ML-DFT (r2SCAN) gives tetragonal Al₃CrFeMn₃ [I4mm] a least unscreened plasma energy over polarisations of 1.94 eV.
ML-DFT (r2SCAN) gives orthorhombic Cu₄Sc₂Sn₅ [Fmmm] a least unscreened plasma energy over polarisations of 3.10 eV.
ML-DFT (r2SCAN) predicts that tetragonal AlCoIr₆ [P4/mmm] has a least unscreened plasma energy over polarisations of 4.33 eV.
ML-r2SCAN+rVV10 gives tetragonal S₂SbTi₂ [P4/mbm] a least unscreened plasma energy over polarisations of 2.43 eV.
ML-DFT (r2SCAN) predicts that tetragonal BaGe₃Zn [I4̄m2] has a least unscreened plasma energy over polarisations of 2.13 eV.
ML-DFT (r2SCAN) predicts that monoclinic La₄Mg₇Si₆ [C2/m] has a least unscreened plasma energy over polarisations of 1.46 eV.
ML-DFT (r2SCAN) predicts that tetragonal Ga₂Sn₉Y [P4/mmm] has a least unscreened plasma energy over polarisations of 5.23 eV.
ML-DFT (r2SCAN) gives tetragonal Al₃RhTi₂ [P4/mmm] a least unscreened plasma energy over polarisations of 3.19 eV.
ML-DFT (r2SCAN) gives rhombohedral AlPt₄ScSr₂ [R3̄m] a least unscreened plasma energy over polarisations of 3.30 eV.
ML-DFT (r2SCAN) gives orthorhombic Ga₂NiZr [Cmcm] a least unscreened plasma energy over polarisations of 3.25 eV.
ML-DFT (r2SCAN) gives rhombohedral Ca₃In₈Sc [R3m] a least unscreened plasma energy over polarisations of 4.46 eV.
ML-DFT (r2SCAN) gives Sc2ReMo2RhW [P4mm] a least unscreened plasma energy over polarisations of 2.81 eV.
ML-DFT (r2SCAN) gives trigonal Ag₂Sn [P3̄m1] a least unscreened plasma energy over polarisations of 7.51 eV.
ML-DFT (r2SCAN) predicts that Sr6Hf14Zr3Al5Zn [P-42m] has a least unscreened plasma energy over polarisations of 0.89 eV.
ML-DFT (r2SCAN) predicts that SmOs2Si2 [I4/mmm] has a least unscreened plasma energy over polarisations of 4.24 eV.
ML-DFT (r2SCAN) gives FeCo2SnC [P4/mmm] a least unscreened plasma energy over polarisations of 2.22 eV.